Approximate values: calculated results with some random noise added.

The approximate HSE06 data give the pair binding energy (> 0 is attractive) for neutral defects for a Zn-for-In substitution paired with a missing O atom in bixbyite indium oxide as about 3.2 eV.
The approximate r2SCAN+rVV10 with HSE06 band edges value of the ΔEc (top layer relative to the bottom layer) for 1L-hafnium disulfide/1L-BiClTe is about 0.24 eV.
The value we adopt for the approximate HSE06 E(solute at interface) − E(solute in bulk GaAs) of an interstitial copper atom at the interface of In0.5Ga0.5P grown on (001)-oriented GaAs (areal density 1.56 × 10¹⁴ cm⁻²) is -0.05 eV.
Within the approximate r2SCAN (Ansatz, on a learned potential's structure, mesh ang: 24) approximation, the energy of segregation per defect for a Σ5 (210) grain boundary in iridium with chlorine replacing the host atom at the spacious site takes the value -2.25 eV.
This section concerns interstitial F next to interstitial F in monoclinic ZrO2 (P21/c) (remark: F_i can rearrange into a lower defect), whose pair binding energy (> 0 is attractive) for Fermi energy at mid-gap in approximate HSE06 is 0.15 eV.
Question: For Al for Si in plane 3 (site 3, with 4 Si as neighbours) at a contact of amorphous Ni0.50Si0.50 on Si, sample 4, what is the change in n-type Schottky barrier height in approximate HSE06 + SOC? Answer: about 0.5 eV.
As for N migration by the vacancy mechanism in La2O3 (P-3m1, hexagonal, on O's site, paired with a vacancy of O, charge -1) (remark: At the highest saddle the closed shell isn't the lowest electronic state), the upper bound on the 3D migration barrier with approximate r²SCAN comes out at 2.41 eV.
The approximate HSE06 data give the metastable trap depth Ec − Et (0/−) for a Ge-for-Si substitution paired with an interstitial H atom in alpha-quartz silica as about 2.90 eV.
